Machine-learning estimates, not calculations

ML-r²SCAN+rVV10 run on zinc metagermanate (0001) (R3̄) with a cadmium selenide (111)A (F4̄3m) overlayer finished: work of separation per unit area = 0.61 J/m²
ML-r²SCAN+rVV10 run on P4/nmm HfSiS(001) on P63/mmc Lu(10-10) finished: work of separation per unit area = 2.01 J/m²
ML-r²SCAN+rVV10 run on P3121 GeO2(10-10) on Cmc21 Si2N2O(100) finished: work of separation per unit area = 4.79 J/m²
ML-r²SCAN+rVV10 run on calcium (100) (Fm3̄m) with a V₃B₂ (201) (P4/mbm) overlayer finished: work of separation per unit area = 2.06 J/m²
ML-r²SCAN+rVV10 run on I4/mcm Mo5Ge3(100) on Pbca HfO2(001) (remark: this method failed a lab check: work of separation) finished: work of separation per unit area = 1.59 J/m²
ML-r²SCAN+rVV10 run on lithium fluoride (100) (Fm3̄m) with a hafnium triselenide (001) (P2₁/m) overlayer finished: work of separation per unit area = 0.26 J/m²
ML-r²SCAN+rVV10 run on rubidium azide (001) (I4/mcm) with a titanium nitride (100) (Fm3̄m) overlayer (remark: this method failed a lab check: work of separation) finished: work of separation per unit area = 0.64 J/m²
ML-r²SCAN+rVV10 run on calcium fluoride (110) (Fm3̄m) with a molybdenum dioxide (101) (P4₂/mnm) overlayer (remark: this method failed a lab check: work of separation) finished: work of separation per unit area = 1.28 J/m²
ML-r²SCAN+rVV10 run on LuPd (100) (Pm3̄m) with a PtCoO₂ (011̄2) (R3̄m) overlayer finished: work of separation per unit area = 3.95 J/m²
ML-r²SCAN+rVV10 run on lanthanum oxychloride (001) (P4/nmm) with a lithium chloride (100) (Fm3̄m) overlayer finished: work of separation per unit area = 0.21 J/m²
ML-r²SCAN+rVV10 run on P63/mmc Ti2InN(0001) on Pnma BaCO3(001) (remark: this method failed a lab check: work of separation) finished: work of separation per unit area = 0.4 J/m²
ML-r²SCAN+rVV10 run on Pmmn TaNi3(100) on I-42d CuBSe2(103) (remark: this method failed a lab check: work of separation) finished: work of separation per unit area = 2.09 J/m²
ML-r²SCAN+rVV10 run on thorium dioxide (110) (Fm3̄m) with a Sr₂In₂O₅ (100) (Ima2) overlayer finished: work of separation per unit area = 2.08 J/m²
ML-r²SCAN+rVV10 run on P-4m2 HgCdTe2(001) [zincblende (100)] on R-3 Y6WO12(01-12) finished: work of separation per unit area = 0.59 J/m²
ML-r²SCAN+rVV10 run on CuPd (110) on a TiSi-terminated pentatitanium trisilicide (0001) substrate (remark: this method has passed no lab check, and failed one on pairs that react) finished: interface separation energy = 3.79 J/m²
ML-r²SCAN+rVV10 run on titanium trisulfide (001) (P2₁/m) with a ThRh₃ (110) (Pm3̄m) overlayer (remark: this method failed a lab check: work of separation) finished: work of separation per unit area = 2.19 J/m²
ML-r²SCAN+rVV10 run on tantalum hemicarbide (011̄1) (P3̄m1) with a NbPd₃ (112) (I4/mmm) overlayer finished: work of separation per unit area = 3.89 J/m²
ML-r²SCAN+rVV10 run on Ag(001) on Ta-ended TaB2(0001) (aluminium diboride structure) (remark: this method has passed no lab check, and failed one on pairs that react) finished: interface separation energy = 3.21 J/m²
ML-r²SCAN+rVV10 run on calcium hydride iodide (001) (P4/nmm) with a diiridium phosphide (111) (Fm3̄m) overlayer (remark: this method failed a lab check: work of separation) finished: work of separation per unit area = 0.4 J/m²
ML-r²SCAN+rVV10 run on gallium antimonide (111)B (F4̄3m) with an Al₅C₃N (0001) (P6₃/mmc) overlayer finished: work of separation per unit area = 0.62 J/m²
ML-r²SCAN+rVV10 run on NaScO₂ (101̄4) (R3̄m) with a Gd₂BiO₂ (103) (I4/mmm) overlayer (remark: this method failed a lab check: work of separation) finished: work of separation per unit area = 0.87 J/m²
ML-r²SCAN+rVV10 run on magnesium fluoride (110) (P4₂/mnm) with a tantalum carbide (100) (Fm3̄m) overlayer (remark: this method failed a lab check: work of separation) finished: work of separation per unit area = 0.9 J/m²
ML-r²SCAN+rVV10 run on Ru₅Si₃ (100) (Pbam) with a platinum (111) (Fm3̄m) overlayer finished: work of separation per unit area = 4.37 J/m²
ML-r²SCAN+rVV10 run on nickel disilicide (111) (Fm3̄m) with a MgPd (111) (Pm3̄m) overlayer finished: work of separation per unit area = 2.67 J/m²
ML-r²SCAN+rVV10 run on TmAu (110) (Pm3̄m) with a niobium diantimonide (201̄) (C2/m) overlayer finished: work of separation per unit area = 2.03 J/m²
ML-r²SCAN+rVV10 run on lithium bromide (100) (Fm3̄m) with a copper zinc germanium sulfide (001) (I4̄2m) overlayer finished: work of separation per unit area = 0.46 J/m²
ML-r²SCAN+rVV10 run on barium calcium tungstate (110) (I4/m) with a LaCuO₂ (011̄2) (R3̄m) overlayer finished: work of separation per unit area = 0.92 J/m²
ML-r²SCAN+rVV10 run on Fm-3m Ca(110) on P4/nmm CuMnAs(001) finished: work of separation per unit area = 2.49 J/m²
ML-r²SCAN+rVV10 run on TmTl (100) (Pm3̄m) with a Nb₃Si₂ (100) (P4/mbm) overlayer finished: work of separation per unit area = 3.06 J/m²
ML-r²SCAN+rVV10 run on zinc aluminate (100) (Fd3̄m) with a strontium oxide (100) (Fm3̄m) overlayer finished: work of separation per unit area = 1.48 J/m²
ML-r²SCAN+rVV10 run on Pm-3m YPt3(100) on P63/mmc Co(0001) finished: work of separation per unit area = 3.81 J/m²
ML-r²SCAN+rVV10 run on tungsten trioxide (001) (P4/nmm) with a sodium chloride (100) (Fm3̄m) overlayer finished: work of separation per unit area = 0.23 J/m²